Estimated by a model fitted to DFT

Q: What does ML-predicted r2SCAN+rVV10 give for NbIr<sub>3</sub>(100) [Pm-3m] on a ZrMo<sub>2</sub>(111) [Fd-3m] substrate?
A: The W<sub>sep</sub> is 6.01 J m-2.

Q: What does ML-predicted r2SCAN+rVV10 give for La<sub>10</sub>Si<sub>8</sub>O<sub>3</sub>(10-10) [P6/mmm] on an YGe(111) [Cmcm] substrate?
A: The W<sub>sep</sub> is 1.74 J m-2.

Q: What does ML-predicted r2SCAN+rVV10 give for Im-3m Nb(110) on I-42m Ag2ZnSnS4(001) (remark: this method failed a lab check: work of separation)?
A: The W<sub>sep</sub> is 2.8 J m-2.

Task: estimate the ML-predicted r2SCAN+rVV10 result for LiTl(100) [Pm-3m] on a Cr<sub>2</sub>O<sub>3</sub>(10-11) [R-3c] substrate (remark: this method failed a lab check: work of separation).
Answer: W<sub>sep</sub> 2.27 J m-2

Task: estimate the ML-predicted r2SCAN+rVV10 result for YOF(0001) [R-3m] on an Y<sub>2</sub>GeO<sub>5</sub>(20-1) [C2/c] substrate.
Answer: W<sub>sep</sub> 1 J m-2

Q: What does ML-predicted r2SCAN+rVV10 give for Ti<sub>3</sub>InN(111) [Pm-3m] on a TiC(100) [Fm-3m] substrate?
A: The W<sub>sep</sub> is 3.16 J m-2.

Q: What does ML-predicted r2SCAN+rVV10 give for Cmcm SrSn(111) on P21/m MoTe2(001)?
A: The W<sub>sep</sub> is 0.8 J m-2.

Task: estimate the ML-predicted r2SCAN+rVV10 result for SbI<sub>3</sub>(0001) [R-3] on a ZrO<sub>2</sub>(101) [P4<sub>2</sub>/nmc] substrate.
Answer: W<sub>sep</sub> 0.34 J m-2

Task: estimate the ML-predicted r2SCAN+rVV10 result for Pt(001) on TaC(001) (rock salt structure) (remark: this method has passed no lab check, and failed one on pairs that react).
Answer: W<sub>sep</sub> 3.64 J m-2

Q: What does ML-predicted r2SCAN+rVV10 give for Sc<sub>5</sub>Si<sub>3</sub>(0001) [P6<sub>3</sub>/mcm] on an Al(110) [Fm-3m] substrate?
A: The W<sub>sep</sub> is 2.69 J m-2.

Task: estimate the ML-predicted r2SCAN+rVV10 result for LaPt<sub>2</sub>(110) [Fd-3m] on a NiAl(110) [Pm-3m] substrate.
Answer: W<sub>sep</sub> 3.03 J m-2

Task: estimate the ML-predicted r2SCAN+rVV10 result for the Cu<sub>3</sub>Au(111)–Li<sub>3</sub>PO<sub>4</sub>(010) (lithiophosphate type) interface (remark: this method failed a lab check: a work of adhesion's change between two substrates).
Answer: W<sub>sep</sub> 0.55 J m-2